Estimates, from a fitted model

Columns: ML-estimated atomic volume Ω [Å³/atom]; ML-estimated room-temperature thermal conductivity [W/(m K)]; ML-estimated shear modulus G [GPa]; ML-estimated formation enthalpy per atom [eV atom⁻¹]
Pr5Ga2Cl9 = 28, 2.12, 17.5, -2.14
La0.25Ce0.75Rh4B = 14.9, 15.1, 70, -0.63
Cs2SeH6O10 (P21/c) = 14.6, 0.76, 6.0, -0.87
B28Ru3 = 7.4, 40.2, 204, -0.17
Cs2SiS4 = 32, 0.74, 7.5, -1.22
CsNb2AsO10 = 16.7, 1.49, 28.4, -2.18
K5Sb3Si (P21/c, No. 14) = 36, 0.96, 8.4, -0.50
ZnCu2SiTeO3 = 14.5, 1.74, 32.5, -1.44
Zn3H16C4S4Br4 = 14.3, 1.40, 6.5, -0.39
Na2BiCl3F2 = 20, 0.82, 13.4, -1.99
BaAlOF3 = 13.6, 2.57, 42.5, -3.93
Ca5InBSb4O18 = 12.5, 1.95, 58, -2.50
Fe5BO9 = 10.0, 6.7, 68, -1.85
LiVO2F2 = 11.3, 2.19, 27.6, -2.71
Cr2PdS4 = 16.9, 2.86, 39.8, -0.77
Ca3MnH12Se2O17 = 10.3, 1.57, 19.1, -1.54
EuLuS2O9 = 12.8, 3.99, 38.6, -2.57
AgBrHgO = 22, 0.79, 8.5, -0.47
LiAl0.8Si0.2Ag2 = 15.7, 59, 30.4, -0.20
C4H4IKO5 = 13.3, 1.61, 6.9, -0.85
MgPdS3 = 18.9, 4.30, 29.3, -0.79
KO6P2Sb (P21, No. 4) = 15.8, 1.99, 17.0, -2.20
NaPrS2 = 24, 2.54, 27.3, -2.05
ScCuSe2ClO6 = 15.3, 2.41, 22.4, -1.58